A fitted model's guesses for known or invented materials (not simulated directly)

compound & symmetry & case & functional & remark & result \\
\hline
Os(0001) on top of PtSi(011) & - & - & ML-r2SCAN+rVV10 & this method failed a lab check & interface separation energy 3.50 J m-2 \\
melt-quenched amorphous As35Se13S52 & - & - & ML-r2SCAN+D3 & a learned potential made the glass & per-atom formation energy -0.03 eV atom⁻¹ \\
CdIn4As4Te & R3m & (11-20) surface & ML-r2SCAN+rVV10 & - & ionization potential 5.19 eV \\
K3SeI & Pnma & (001) surface & ML-r2SCAN+rVV10 & - & ionization potential 3.55 eV \\